At the ML-r2SCAN+rVV10 level, Rh (001)/Si-ended Mo3Si (110) (A15 structure) (remark: this method failed a lab check) shows a work of interfacial separation per unit area of 4.95 J m⁻². According to ML-r2SCAN+rVV10, Bi (0001)/BaF2 (111) (fluorite structure) (remark: this method failed a lab check) has a work of interfacial separation per unit area of 0.21 J m⁻².